# A fitted model's guesses for possibly hypothetical materials (not calculations)

With ML-r2SCAN+U, we obtain for Na3Fe3Hg4As3Cl2O14 [P42/nnm] a hydrostatic bulk modulus of 63 GPa.
Calculations on Rb3GaSb2 [Ibam] with ML-r2SCAN+rVV10 yield a Debye temperature of 130 K.
Calculations on Si$_{37}$C$_{35}$ [P3m1] with ML-r2SCAN with spin–orbit coupling yield a SOC-induced conduction-band spin splitting of 0 meV.
With ML-r2SCAN+rVV10 with HSE06 band edges, we obtain for a missing lutetium atom (v_Lu) in lutetium gallium arsenide (LuGa2As3) [Cc] (defect formation energy minimized over growth conditions) (remark: further charges may be stable) a ΔE$_{f}$(q = 0) with the Fermi energy at the VBM of 2.4 eV.
With ML-r²SCAN, we obtain for AlBe$_{2}$O$_{2}$N [P$\bar{3}$m1] (300 K) a C$_{V}$/V of 3.1 MJ/(m³ K).
With ML-r²SCAN, we obtain for Mn$_{6}$Ni$_{5}$Sr [Immm] a ρλ of 24 ×10⁻¹⁶ Ω m².
With ML-r²SCAN, we obtain for Ga$_{20}$Tl$_{2}$Y$_{3}$O$_{5}$ [I4/mmm] a resistivity–mean free path product along the worst axis of 121 ×10⁻¹⁶ Ω m².
With ML-r2SCAN+rVV10, we obtain for ScZrS3 [P21] a DOS at E$_{F}$ of 0.38 per eV per atom.
Calculations on SnMg$_{3}$Li$_{2}$P$_{4}$ [P$\bar{3}$m1] with ML-r²SCAN yield a m$_{e}$* in the ab plane of 0.28 m_0.
With ML-r2SCAN+rVV10, we obtain for Tl2ZnSnSe4 [I-42m] an estimated minimum vertical gap between the valence and conduction bands of 0.7 eV.
Calculations on Sc$_{3}$O$_{2}$S$_{2}$ [C2/m] with ML-r²SCAN yield a real relative permittivity (n² − k²) at 633 nm of 3.
Calculations on Sn$_{2}$Zn$_{2}$As$_{3}$P [C2] with ML-r²SCAN yield a h⁺ polaron eff. mass of 0.21 m_0.
With ML-r²SCAN, we obtain for CrPd12Pt3 [P4/mmm] an rms electron group velocity at E$_{F}$ of 2.9 ×10⁵ m/s.
Calculations on B2AsP [P-4m2] with ML-r²SCAN yield a maximum phonon gap of 166 cm⁻¹.
With ML-r²SCAN, we obtain for Ga$_{6}$Ni$_{6}$Ca [Immm] an absorptive part of the interband relative permittivity at 5 eV of 9.
With ML-r²SCAN, we obtain for Ga$_{3}$CuPt$_{4}$Ca$_{2}$ [P$\bar{4}$m2] a lowest plasmon frequency of 13 eV.
With ML-r²SCAN, we obtain for Zn$_{2}$RhCa [Cmcm] a minimum plasma energy ħω_p of 3.3 eV.
Calculations on RhY$_{4}$Ge [I422] with ML-r²SCAN yield a stiffness coefficient c$_{11}$ of 97 GPa.
With ML-r2SCAN+rVV10, we obtain for Y$_{2}$GeTe$_{4}$ [Cc] an atomic volume of 32 Å^3/atom.
Calculations on PdCa$_{2}$O$_{4}$ [I4/mmm] with ML-r2SCAN shifted to the HSE06 gap yield an α$_{direct}$ at λ = 589 nm of 2 per μm.
With ML-r2SCAN shifted to the HSE06 gap, we obtain for CeScO$_{2}$Se [P3m1] a static refractive index n(0) of 2.3.
Calculations on Ta$_{4}$Ra$_{3}$BaO$_{12}$ [R3m] with ML-r²SCAN yield an atomic volume of 14 Å^3/atom.
With ML-r²SCAN, we obtain for AuOH [R-3] a first-moment Debye temperature of 1350 K.